ML estimates for possibly hypothetical materials.

Within ML-r²SCAN, Hf3Ir2Se3 in #148 is found to have a splitting between the lowest and second-lowest conduction bands of 0.17 eV. Within ML-r²SCAN, Nd2Ta3O8Se2 in #58 is found to have a splitting between the lowest and second-lowest conduction bands of 0.00 eV. Within ML-r2SCAN+rVV10, Ca3MnBr8 in R-3m is found to have a splitting between the lowest and second-lowest conduction bands of 0.25 eV. Within ML-r2SCAN+rVV10, KSF9 in #12 is found to have a splitting between the lowest and second-lowest conduction bands of 0.54 eV. SrAg2SiS4 in #23 was studied in ML-r²SCAN, where its splitting between the lowest and second-lowest conduction bands equals 1.49 eV. Within ML-r²SCAN, US2O9 in #2 is found to have a splitting between the lowest and second-lowest conduction bands of 0.02 eV. InV3O9 in #2 was studied in ML-r2SCAN+rVV10, where its splitting between the lowest and second-lowest conduction bands equals 0.06 eV. CaNTe in P21/c was studied in ML-r2SCAN+rVV10, where its splitting between the lowest and second-lowest conduction bands equals 0.04 eV. Within ML-r²SCAN, LaNbO4 in I41/amd is found to have a splitting between the lowest and second-lowest conduction bands of 0.34 eV. Within ML-r²SCAN, SrZnOS in P63mc is found to have a splitting between the lowest and second-lowest conduction bands of 0.74 eV. RbIr(SO4)2 in #12 was studied in ML-r²SCAN, where its splitting between the lowest and second-lowest conduction bands equals 0.53 eV. Co2(CN2)3 in #12 was studied in ML-r²SCAN, where its splitting between the lowest and second-lowest conduction bands equals 0.33 eV. Within ML-r2SCAN+rVV10, BaAuF5 in #15 is found to have a splitting between the lowest and second-lowest conduction bands of 0.75 eV. Within ML-r²SCAN, LaTe2As3O15 in #8 is found to have a splitting between the lowest and second-lowest conduction bands of 0.72 eV. Within ML-r²SCAN, K2BeGeO4 in Pc is found to have a splitting between the lowest and second-lowest conduction bands of 2.11 eV. Within ML-r²SCAN, Na2Ta3FeO10 in #199 is found to have a splitting between the lowest and second-lowest conduction bands of 0.05 eV.